A fitted model's guesses for materials that may not exist (not calculations).

When a-Ge$_{24}$Sb$_{26}$S$_{50}$ is calculated with ML-r2SCAN with HSE06's shift (remark: a learned potential made the glass; this method failed a lab check), the estimated Tauc gap is 1.04 eV.

We ran ML-r2SCAN with HSE06's shift on a-(Ta$_2$O$_5$)$_{0.653}$(BaO)$_{0.347}$ (remark: a learned potential made the glass; this method failed a lab check) and found that its estimated Tauc gap is 4.79 eV.

When a-(Ta$_2$O$_5$)$_{0.709}$(HfO$_2$)$_{0.205}$(SiO$_2$)$_{0.085}$ is calculated with ML-r2SCAN with HSE06's shift (remark: a learned potential made the glass; this method failed a lab check), the estimated Tauc gap is 4.73 eV.

We ran ML-r2SCAN with HSE06's shift on melt-quenched amorphous Ba$_{0.51}$Sc$_{0.49}$O$_{1.25}$ (remark: a learned potential made the glass; this method failed a lab check) and found that its estimated Tauc gap is 4.61 eV.

When amorphous Mo56Ti24Zr20 oxide is calculated with ML-r2SCAN with HSE06's shift (remark: a learned potential made the glass; this method failed a lab check), the estimated Tauc gap is 4.00 eV.

When a-Ge$_{21}$Te$_{32}$S$_{47}$ is calculated with ML-r2SCAN with HSE06's shift (remark: a learned potential made the glass; this method failed a lab check), the estimated Tauc gap is 1.13 eV.

When a-As$_{28}$Te$_{68}$S$_4$ is calculated with ML-r2SCAN with HSE06's shift (remark: a learned potential made the glass; this method failed a lab check), the estimated Tauc gap is 0.63 eV.

When a-Ga$_{16}$Ge$_{25}$Si$_{17}$Te$_{42}$ is calculated with ML-r2SCAN with HSE06's shift (remark: a learned potential made the glass; this method failed a lab check), the estimated Tauc gap is 0.72 eV.

We ran ML-r2SCAN with HSE06's shift on a-Sr$_{40}$Ge$_4$Sb$_{11}$Se$_{45}$ (remark: a learned potential made the glass; this method failed a lab check) and found that its estimated Tauc gap is 1.89 eV.

When a-(ZrO$_2$)$_{0.52}$(HfO$_2$)$_{0.35}$(Sc$_2$O$_3$)$_{0.13}$ is calculated with ML-r2SCAN with HSE06's shift (remark: a learned potential made the glass; this method failed a lab check), the estimated Tauc gap is 5.21 eV.

When amorphous Ge40In30Se30 is calculated with ML-r2SCAN with HSE06's shift (remark: a learned potential made the glass; this method failed a lab check), the estimated Tauc gap is 0.34 eV.

We ran ML-r2SCAN with HSE06's shift on a-(SiO$_2$)$_{0.837}$(Ga$_2$O$_3$)$_{0.163}$ (remark: a learned potential made the glass; this method failed a lab check) and found that its estimated Tauc gap is 5.15 eV.

When a-(HfO$_2$)$_{0.464}$(ZrO$_2$)$_{0.431}$(Ta$_2$O$_5$)$_{0.105}$ is calculated with ML-r2SCAN with HSE06's shift (remark: a learned potential made the glass; this method failed a lab check), the estimated Tauc gap is 4.95 eV.

When a-As$_{23}$Sb$_{52}$Te$_{25}$ is calculated with ML-r2SCAN with HSE06's shift (remark: a learned potential made the glass; this method failed a lab check), the estimated Tauc gap is 0.32 eV.

When a-Si$_{0.95}$Sr$_{0.05}$O$_{0.856}$N$_{0.729}$ is calculated with ML-r2SCAN with HSE06's shift (remark: a learned potential made the glass; this method failed a lab check), the estimated Tauc gap is 5.14 eV.

When a-Ti$_{42}$Sb$_{10}$S$_{48}$ is calculated with ML-r2SCAN with HSE06's shift (remark: a learned potential made the glass; this method failed a lab check), the estimated Tauc gap is 2.10 eV.

When amorphous Hf75Al20Y5 oxynitride with 22% N is calculated with ML-r2SCAN with HSE06's shift (remark: a learned potential made the glass; this method failed a lab check), the estimated Tauc gap is 3.99 eV.

When a-(B$_2$O$_3$)$_{0.9}$(Lu$_2$O$_3$)$_{0.1}$ is calculated with ML-r2SCAN with HSE06's shift (remark: a learned potential made the glass; this method failed a lab check), the estimated Tauc gap is 7.28 eV.

We ran ML-r2SCAN with HSE06's shift on a-(SrO)$_{0.92}$(ZnO)$_{0.08}$ (remark: a learned potential made the glass; this method failed a lab check) and found that its estimated Tauc gap is 3.49 eV.

When amorphous As17Ge30Te53 is calculated with ML-r2SCAN with HSE06's shift (remark: a learned potential made the glass; this method failed a lab check), the estimated Tauc gap is 0.54 eV.

When amorphous Hf58P42 oxynitride with 33% N is calculated with ML-r2SCAN with HSE06's shift (remark: a learned potential made the glass; this method failed a lab check), the estimated Tauc gap is 4.15 eV.

We ran ML-r2SCAN with HSE06's shift on amorphous Te72Co16Mg12 oxide (remark: a learned potential made the glass; this method failed a lab check) and found that its estimated Tauc gap is 3.57 eV.

We ran ML-r2SCAN with HSE06's shift on amorphous Hf65Zr20Si15 oxide (remark: a learned potential made the glass; this method failed a lab check) and found that its estimated Tauc gap is 5.43 eV.

When a-Ge$_3$As$_{39}$P$_{16}$Se$_{42}$ is calculated with ML-r2SCAN with HSE06's shift (remark: a learned potential made the glass; this method failed a lab check), the estimated Tauc gap is 1.27 eV.

We ran ML-r2SCAN with HSE06's shift on amorphous B60Pt37Zr3 oxide (remark: a learned potential made the glass; this method failed a lab check) and found that its estimated Tauc gap is 4.15 eV.

We ran ML-r2SCAN with HSE06's shift on amorphous W36Ta35S17Al12 oxide (remark: a learned potential made the glass; this method failed a lab check) and found that its estimated Tauc gap is 4.21 eV.

When a-(Ta$_2$O$_5$)$_{0.558}$(B$_2$O$_3$)$_{0.317}$(La$_2$O$_3$)$_{0.048}$(SiO$_2$)$_{0.077}$ is calculated with ML-r2SCAN with HSE06's shift (remark: a learned potential made the glass; this method failed a lab check), the estimated Tauc gap is 4.87 eV.

We ran ML-r2SCAN with HSE06's shift on a-Si$_{14}$Sb$_{30}$Se$_9$S$_{47}$ (remark: a learned potential made the glass; this method failed a lab check) and found that its estimated Tauc gap is 1.46 eV.

We ran ML-r2SCAN with HSE06's shift on a-(Al$_2$O$_3$)$_{0.664}$(SiO$_2$)$_{0.276}$(La$_2$O$_3$)$_{0.06}$ (remark: a learned potential made the glass; this method failed a lab check) and found that its estimated Tauc gap is 6.43 eV.

We ran ML-r2SCAN with HSE06's shift on amorphous Si82Ga18 oxide (remark: a learned potential made the glass; this method failed a lab check) and found that its estimated Tauc gap is 5.64 eV.

We ran ML-r2SCAN with HSE06's shift on amorphous Si68Al20B7Sr5 oxynitride with 26% N (remark: a learned potential made the glass; this method failed a lab check) and found that its estimated Tauc gap is 5.65 eV.

We ran ML-r2SCAN with HSE06's shift on amorphous Hf77La18Ni5 oxide (remark: a learned potential made the glass; this method failed a lab check) and found that its estimated Tauc gap is 5.16 eV.